Source of all values: a machine-learned model estimating the named method's output, not calculations or measurements. Some random noise has been added.

ML-estimated HSE06 binding energy Eb (positive if bound) for neutral defects for Cl on Se's site next to N on Se's site in zinc-blende ZnSe (F-43m): about 2.7 eV.
The binding energy (positive if they attract) (between neutral defects) for the Mn interstitial paired with the Au interstitial in monoclinic ZrO2 (P21/c), according to ML-estimated HSE06, is 2.8 eV.
The ML-estimated HSE06 functional places the complex binding energy (positive means attraction) for neutral defects for an indium–nickel defect pair (In_{Zr}–Ni_{i}) in ZrSiO4 (I41/amd) at 5.44 eV.
Here the binding energy (positive if they attract) (between neutral defects) for the lithium–tantalum complex (Li_Al–Ta_i) in rhombohedral LaAlO3 (R-3c, rhombohedral) is given by ML-estimated HSE06 as 9.3 eV.
Turning to Na on La's site next to interstitial Pd in hexagonal La2O3 (P-3m1), the ML-estimated HSE06 binding energy of the complex (positive if bound) for neutral pair from neutral constituents amounts to 5.0 eV.
Property: association energy (neutral pair from neutral constituents, energy released on pairing); system: a La–Co defect pair (La_In–Co_In) in cubic indium(III) oxide; ML-estimated HSE06 value: 0.44 eV.
Using ML-estimated HSE06, we find that the binding energy (neutral pair from neutral constituents, > 0 is attractive) for Fe on Si's site next to Se on O's site in ZrSiO4 (I41/amd) is 1.7 eV.
Applied to the (P_O–Hf_i) defect complex in rutile GeO2 (P42/mnm), ML-estimated HSE06 gives the complex binding energy (neutral pair from neutral constituents, positive means attraction) as 2.30 eV.
The binding energy (positive if they attract) (between neutral defects) obtained with ML-estimated HSE06 for the Al_Sn–Au_Sn complex in cassiterite (stannic oxide) is 0.8 eV.
For the Ag–Sc complex (Ag_i–Sc_i) in cubic ZnS, the ML-estimated HSE06 complex binding energy for neutral defects (energy released on pairing) is 1.1 eV.
Modelling the complex formed by a substitutional Zr atom and a substitutional W atom (Zr_C–W_C) in diamond (carbon) with ML-estimated HSE06, one finds that the pair binding energy for neutral defects (> 0 is attractive) is about 1.5 eV.
ML-estimated HSE06 complex binding energy for neutral pair from neutral constituents (energy released on pairing) for a vacancy of Mg next to Bi on O's site in MgO (Fm-3m): 4.44 eV.
The pair binding energy (energy cost of separating the pair) for neutral pair from neutral constituents for Sb on N's site next to interstitial Sc in BN (F-43m), according to ML-estimated HSE06, is 1.5 eV.
The predicted binding energy E_b (positive means attraction) for neutral defects for Co at an interstitial site complexed with O at an interstitial site in wurtzite gallium nitride, using ML-estimated HSE06, is 3.6 eV.
Entry for interstitial Co next to interstitial Zn in zinc-blende ZnSe (F-43m): ML-estimated HSE06 binding energy Eb for neutral pair from neutral constituents (positive if bound) = 1.3 eV.
